Estimates, from a fitted model

For each compound: ML-estimated forbidden gap [electron-volts]; ML-estimated heat of formation [eV/atom]; ML-estimated T_m [K]
Sr3K3GaSb4, 0.94 -0.81 1200
Rb2W3SeO12, 3.52 -2.04 1000
Pr3Ru5O12 (I-43m), 0.11 -2.11 1800
KSi2H8O8, 7.00 -1.78 600
SrNa2O4, 3.92 -1.74 1100
Tb6Ti3S12.88Se1.12, 0.98 -2.03 1700
Nb0.85I0.15O0.89N, 1.83 -1.67 1600
LaBiFe2S6, 0.62 -1.00 1300